ML estimates for possibly hypothetical materials (not calculations):

Calculations on PbCa2Cl6 (space group #2) with ML-DFT-r2SCAN yield a high-frequency relative permittivity of 3.28.
Calculations on K4La3BiS8 (space group #166) with ML-r2SCAN and PBEsol+U yield a high-frequency relative permittivity of 5.35.
Calculations on Ca3Sc2AlN5 (space group #13) with ML-DFT-r2SCAN yield an ε_∞ (r2SCAN) of 6.02.
With ML-r2SCAN+rVV10, we obtain for the (100) surface of ZrPbO4 (space group Cmmm) an ionization potential of 7.45 eV.
With ML-DFT-r2SCAN, we obtain for LaGa (space group #8) a shear modulus μ of 28.0 GPa.
With ML-DFT-r2SCAN, we obtain for a LaSn3/β-Ga2O3(001) Schottky junction a specific interface energy γ_i of -0.91 J m⁻².
Calculations on the (11-20) surface plane of Cs2K3Hg3 (space group #185) with ML-r2SCAN+rVV10 yield a workfunction of 2.01 eV.
Calculations on LuSBr in bilayer form with ML-r2SCAN+rVV10 (remark: this method failed a lab check) yield an ideal work of separation of 0.220 J m⁻².
Calculations on a neutral Pd vacancy in Pd3Cu (space group I4/mmm) (Pd-rich) with ML-DFT-r2SCAN yield a ΔE_f of 1.18 eV.
With ML-r2SCAN+rVV10, we obtain for 58.9ZnO–11.1In2O3–18.9WO3–11.1ZrO2 glass (mol%) (remark: a learned potential made the glass) a mass density of 6.27 g/cm3.
Calculations on the (211) surface of RuAl7 (space group Fm-3m) with ML-DFT-r2SCAN yield a surface energy of 1.11 J m⁻².
Calculations on Y3Sc2Ir3 (space group #193) with ML-DFT-r2SCAN yield a ħω_p of 2.17 eV.
Calculations on tetragonal Ta4N5(001) on an orthorhombic CaSc2O4(001) substrate with ML-r2SCAN+rVV10 with HSE06 band edges (remark: this method failed a lab check) yield an n-type barrier height of 1.02 eV.
With ML-r2SCAN+rVV10, we obtain for Ag4CuI5 (space group C2/m) a shear modulus μ of 7.6 GPa.
With ML-r2SCAN+rVV10, we obtain for the (011) surface plane of LiTlBr4 (space group #14) an ionization potential of 7.51 eV.
Calculations on 67.4HfO2–29ZrO2–3.6Ta2O5 glass (mol%) with ML-r2SCAN with HSE06's shift (remark: a learned potential made the glass; this method failed a lab check) yield a predicted Tauc bandgap E_g of 5.10 eV.
Calculations on BaCa2Ac6Te12 (space group #174) with ML-DFT-r2SCAN yield an ε_∞ (r2SCAN) of 7.57.
Calculations on Co5Pd3O (space group P63/mcm) with ML-DFT-PBEsol yield a shear modulus μ of 69 GPa.
With ML-r2SCAN+rVV10 with HSE06 band edges, we obtain for the rhombohedral Bi2Te3(0001)/rhombohedral KDyS2(10-11) heterojunction (remark: 4f levels left out) a valence band offset of Bi2Te3 with respect to KDyS2 of 0.34 eV.
Calculations on Tl(0001) on top of X2 oxyorthosilicate-type Y2SiO5(−111) with ML-r2SCAN+rVV10 with HSE06 band edges yield an n-type barrier height of 2.73 eV.
Calculations on 63.7ZnO–26.4GeO2–9.9Bi2O3 glass (mol%) with ML-r2SCAN+rVV10 (remark: a learned potential made the glass) yield a ΔE_form of -1.59 eV per atom.
Calculations on the (001) surface plane of Ca2LaRuO6 (space group #4) with an ML model of the study of adsorption in HSE06 (starting from r2SCAN's structures) yield a H adsorption energy (HSE06) of -1.19 eV.
Calculations on As25Sb24Ge8S43 glass with ML-r2SCAN+D3 (remark: a learned potential made the glass) yield a predicted electronic gap not counting tail states of 1.57 eV.
With ML-DFT-HSE06, we obtain for Si0.45Ta0.38Sr0.17O1.207N0.542 glass (remark: a learned potential made the glass) a predicted gap with tail states of 3.57 eV.